Machine-learning estimates for possibly hypothetical materials:

Compound  Functional  Remark  Static dielectric constant
amorphous Si28Te43S29  ML-r2SCAN  a learned potential made the glass  8.5
a-Pb–B–O (27.8 at.% Pb, 17.8 at.% B and 54.4 at.% O)  ML-r2SCAN  a learned potential made the glass  16.3
a-B–Zr–O–N (44.3 at.% B, 2.3 at.% Zr, 18.2 at.% O and 35.3 at.% N)  ML-r2SCAN  a learned potential made the glass  6.03
a-GaTeS (atomic ratio Ga:Te:S = 6:52:42)  ML-r2SCAN  a learned potential made the glass  24.8
a-Si–Li–Al–Y–O (24.1 at.% Si, 7.6 at.% Li, 3.4 at.% Al, 3.1 at.% Y and 61.8 at.% O)  ML-r2SCAN  a learned potential made the glass  5.96
a-La–Y–Si–Ge–O (16.3 at.% La, 10.6 at.% Y, 6.8 at.% Si, 4.2 at.% Ge and 62.2 at.% O)  ML-r2SCAN  a learned potential made the glass  17.6
a-GaPTeS (atomic ratio Ga:P:Te:S = 56:7:16:21)  ML-r2SCAN  a learned potential made the glass  16.8
a-Zr–Y–Hf–O–N (20.9 at.% Zr, 9.9 at.% Y, 7.2 at.% Hf, 44 at.% O and 18 at.% N)  ML-r2SCAN  a learned potential made the glass  24.5
a-In–Si–Al–O (32.9 at.% In, 3.9 at.% Si, 2.4 at.% Al and 60.8 at.% O)  ML-r2SCAN  a learned potential made the glass  14.6
amorphous B35Si24Al23Mo18 oxide  ML-r2SCAN  a learned potential made the glass  5.35
a-La–Ta–O (24.6 at.% La, 11 at.% Ta and 64.4 at.% O)  ML-r2SCAN  a learned potential made the glass  23.3
a-Sn–In–Ta–O (27.7 at.% Sn, 4.4 at.% In, 1.7 at.% Ta and 66.2 at.% O)  ML-r2SCAN  a learned potential made the glass  15.1
a-GeTeSe (atomic ratio Ge:Te:Se = 11:66:23)  ML-r2SCAN  a learned potential made the glass  25.8
a-Si–Zr–O (19 at.% Si, 14.3 at.% Zr and 66.7 at.% O)  ML-r2SCAN  a learned potential made the glass  9.1
a-Y–Sc–Sr–O (25.3 at.% Y, 11.8 at.% Sc, 3.7 at.% Sr and 59.3 at.% O)  ML-r2SCAN  a learned potential made the glass  18.2
a-Zr–Hf–Al–Ga–O (11.1 at.% Zr, 9.3 at.% Hf, 8.6 at.% Al, 6.8 at.% Ga and 64.1 at.% O)  ML-r2SCAN  a learned potential made the glass  16.5
a-Ge–Zr–O (30.7 at.% Ge, 2.7 at.% Zr and 66.7 at.% O)  ML-r2SCAN  a learned potential made the glass  6.36
a-Hf–Si–B–O (17.3 at.% Hf, 13.2 at.% Si, 3.4 at.% B and 66.1 at.% O)  ML-r2SCAN  a learned potential made the glass  9.7
a-Ta–Al–Si–O (23.2 at.% Ta, 4.2 at.% Al, 2.7 at.% Si and 69.8 at.% O)  ML-r2SCAN  a learned potential made the glass  14.3
a-Al–Si–La–O–N (29.8 at.% Al, 8.8 at.% Si, 5.3 at.% La, 28.1 at.% O and 28.1 at.% N)  ML-r2SCAN  a learned potential made the glass  11.6
amorphous Ge67Si13In10La10 oxide  ML-r2SCAN  a learned potential made the glass  8.7
a-Hf–Sr–Al–O (25.4 at.% Hf, 6.5 at.% Sr, 4.3 at.% Al and 63.8 at.% O)  ML-r2SCAN  a learned potential made the glass  16.3
amorphous Y50Na27B14Ni9 oxide  ML-r2SCAN  a learned potential made the glass  13.6
amorphous Zn55Si45 oxide  ML-r2SCAN  a learned potential made the glass  7.9